crystal  theory  remark  electron barrier [eV]
film of rhombohedral Sb(0001) on cubic NaF(100)  ML-r2SCAN+rVV10 with HSE06 band edges  this method failed a lab check  4.58
film of hexagonal NbN(10-11) on orthorhombic Sr2Si(100)  ML-r2SCAN+rVV10 with HSE06 band edges  this method failed a lab check  -0.02
film of cubic CoSi2(110) on tetragonal Zn3P2(001)  ML-r2SCAN+rVV10 with HSE06 band edges  this method failed a lab check  0.87
R-3m Sb(0001) on R3m InSe(0001)  ML-r2SCAN+rVV10 with HSE06 band edges  this method failed a lab check  -0.19
film of cubic Yb(111) on orthorhombic SiSe2(010)  ML-r2SCAN+rVV10 with HSE06 band edges  this method failed a lab check  0.84
film of tetragonal NbAs(001) on enargite-type Cu3PSe4(110)  ML-r2SCAN+rVV10 with HSE06 band edges  this method failed a lab check  0.65
Fm-3m TiC(100) on Ia-3d Y3Al5O12(110)  ML-r2SCAN+rVV10 with HSE06 band edges  this method failed a lab check  2.77
film of CrB-type NiB(010) on rhombohedral Ga2O3(10-11)  ML-r2SCAN+rVV10 with HSE06 band edges  this method failed a lab check  1.09